Formula & Space group & Method & Remark & Result \\
\hline
ZnF2 (110) [P42/mnm] grown on Ag2BaGeS4 (001) [I-42m], fit 2 & - & ML-r²SCAN+rVV10 with HSE06 band edges & - & conduction band step from Ag2BaGeS4 to ZnF2 0.2 eV \\
MnInCl6 & C2, #5 & ML-r²SCAN+U & - & magnetic moment 0.46 μB/atom \\
Li2Ca4SiTe3 & Pmmn, #59 & ML-r²SCAN with spin–orbit coupling & - & spin-orbit-induced spin splitting in the conduction band 0 meV \\
MnPdSb & F-43m, #216 & ML-DFT (r2SCAN) & - & vibrational free energy F_vib at T = 298 K -37 meV atom⁻¹ \\
Au2C3Se4 & Immm, #71 & ML-rev-vdW-DF2 & - & calculated density 6.3 g/cc \\
Na3Sr3IO8 & R-3m, #166 & ML-DFT (r2SCAN) & - & predicted E_gap with SO coupling 1.6 eV \\
Bi2SbTe5 & R3m, #160 & ML-r²SCAN+rVV10 & - & real part of the dielectric function at 633 nm 11 \\
ZrTi2Al5 & I4/mmm & ML-DFT (r2SCAN) & - & electrical resistivity times electron MFP 16 ×10⁻¹⁶ Ω m² \\
CdSe0.4375S0.5625/InP0.9375As0.0625 (substrate: InAs0.6875P0.3125(001)) & - & ML-HSE06 with spin–orbit coupling & - & predicted bandgap of InAs0.0625P0.9375 1.1 eV \\
C9H10CoO9 (001) & P-1, #2 & ML-r²SCAN+U & - & predicted Eg,surf 2.1 eV \\
La2YO3 & P-3m1 & ML-DFT (r2SCAN) & - & product of bulk resistivity and mean free path (ρ0λ) along the optimal axis 12 ×10⁻¹⁶ Ω m² \\
Sc4In2Se9 & P-3c1, #165 & ML-DD-r²SCANH with spin-orbit coupling & - & excess of the smallest direct bandgap over the fundamental bandgap at the DD-r2SCANH level 0.07 eV \\
Sr2MnSi & Amm2, #38 & ML-DFT (r2SCAN) & - & spin polarisation of the current 5 % \\
Cs2Tl2PtO4 & C2/m & ML-r²SCAN shifted to the HSE06 gap & - & index of refraction n for 589 nm light 2.5 \\
W2Al9Zn & P4/mmm & ML-DFT (r2SCAN) & - & lowest bulk plasmon energy 18 eV \\
Sr12ZnAu3 & P4/mmm, #123 & ML-DFT (r2SCAN) & - & ρλ product along the least favorable axis 37 ×10⁻¹⁶ Ω m² \\
Ba2MgSe3 & Cm, #8 & ML-r²SCAN+rVV10 shifted to the HSE06 gap & - & index of refraction n for 589 nm light 2.3 \\
CoIn2MoO6 & R3, #146 & ML-r²SCAN+U & - & electron m* (∥ c) 0.5 mₑ \\
ZrPd3/6H-SiC (000-1) interface & - & ML-r²SCAN with HSE06 band edges & this method failed a lab check & barrier height ΦBp 1.9 eV \\
Y4Al2Sn2GeN9 & P2/m, #10 & ML-DFT (r2SCAN) & - & interband part of Im ε(ω) at a photon energy of 2 eV 2.2 \\
Zr2Pt6In & C2/m & ML-DFT (r2SCAN) & - & interband part of Im ε(ω) at a photon energy of 0.5 eV 48 \\
CaNiPt4 & C2/m, #12 & ML-DFT (r2SCAN) & - & ħω_p (max) 4.3 eV \\
Hg2CdZnSe4 & I-42m, #121 & ML-r²SCAN+rVV10 & - & elastic modulus (E) 44 GPa \\
BaZrSi3P2N4 & Cmcm, #63 & ML-DFT (r2SCAN) & - & elastic constant C13 60 GPa \\